Estimates from a network trained on simulations (not simulated directly):

According to ML-r²SCAN, Cu2Zn3O4 in Pc has an imaginary part of the dielectric constant due to interband transitions at 2 eV of 1.8. According to ML-r²SCAN, orthorhombic Mg1 Ni1 Sc1 in Cmcm has a bulk-to-shear modulus ratio of 2.2. According to ML-r²SCAN, rhombohedral C2 Sc2 Ta1 Ti3 in R3 has a bulk modulus of elasticity of 132 GPa. According to ML-r²SCAN, Pt4RuP in R-3m has an imaginary part of the dielectric constant due to interband transitions at 0.75 eV of 77.